Output of a DFT surrogate for materials that may not exist (not calculations).

At the ML-r2SCAN+rVV10 level, CoAl(110) on TaB(111) (CrB structure) (remark: this method failed a lab check) shows a W<sub>ad</sub> (capped at 2γ_metal) of 4.2 J/m².

At the ML-r2SCAN+rVV10 level, the Pd(111)/HfC(001) interface (remark: this method failed a lab check) shows a W<sub>ad</sub> (capped at 2γ_metal) of 3.2 J/m².

At the ML-r2SCAN+rVV10 level, the La(111)/ThO<sub>2</sub>(111) interface (remark: this method failed a lab check) shows a W<sub>ad</sub> (capped at 2γ_metal) of 1.1 J/m².

According to ML-r2SCAN+rVV10, the Pb(001)/Zr-terminated CaZrO<sub>3</sub>(010) interface (remark: this method failed a lab check) has a W<sub>ad</sub> (capped at 2γ_metal) of 0.5 J/m².

According to ML-r2SCAN+rVV10, the W(110)/MgB-terminated MgB<sub>2</sub>(10−14) interface (remark: this method failed a lab check) has a W<sub>ad</sub> (capped at 2γ_metal) of 3.4 J/m².

At the ML-r2SCAN+rVV10 level, the Al(001)/Nb<sub>2</sub>C(0001) interface (remark: this method failed a lab check) shows a W<sub>ad</sub> (capped at 2γ_metal) of 2.3 J/m².

At the ML-r2SCAN+rVV10 level, the Na(110)/α-cristobalite-structured SiO<sub>2</sub>(101) interface (remark: this method failed a lab check) shows a W<sub>ad</sub> (capped at 2γ_metal) of 0.21 J/m².

According to ML-r2SCAN+rVV10, the Ta(110)/NbN(110) interface (remark: this method failed a lab check) has a W<sub>ad</sub> (capped at 2γ_metal) of 4.5 J/m².